Estimates from a network trained on simulations for known or invented materials (not simulated directly).

amorphous SiO2/HfO2 with an oxide layer of 50% B and 50% W by ML-r²SCAN (remark: a learned potential made the glass; this method failed a lab check; the HfO2 is largely crystalline) => threshold shift -0.211 V
amorphous SiO2/HfO2 with an oxide layer of 50% Ac and 50% Ce, at 3.6×10¹⁴ cations/cm² by ML-r²SCAN (remark: a learned potential made the glass; this method failed a lab check; the HfO2 is largely crystalline) => threshold shift -0.540 V
amorphous SiO2/HfO2 with an oxide layer of 75% Nd and 25% V by ML-r²SCAN (remark: a learned potential made the glass; this method failed a lab check; the HfO2 is largely crystalline) => threshold shift -0.436 V
SiO₂/HfO₂ (amorphous, oxide dipole layer with Lu/Ga = 75/25) by ML-r²SCAN (remark: a learned potential made the glass; this method failed a lab check; the HfO2 is largely crystalline) => threshold shift -0.171 V
amorphous SiO2/HfO2 with an oxide layer of 75% La and 25% W by ML-r²SCAN (remark: a learned potential made the glass; this method failed a lab check; the HfO2 is largely crystalline) => threshold shift -0.503 V
SiO₂/HfO₂ (amorphous, oxide dipole layer with Sm/Y = 75/25) by ML-r²SCAN (remark: a learned potential made the glass; this method failed a lab check; the HfO2 is largely crystalline) => threshold shift -0.477 V
amorphous SiO2/HfO2 with an oxide layer of 75% Ho and 25% Tb by ML-r²SCAN (remark: a learned potential made the glass; this method failed a lab check; the HfO2 is largely crystalline) => threshold shift -0.359 V
SiO₂/HfO₂ (amorphous, oxide dipole layer with Sc/Ti = 75/25) by ML-r²SCAN (remark: a learned potential made the glass; this method failed a lab check; the HfO2 is largely crystalline) => threshold shift -0.080 V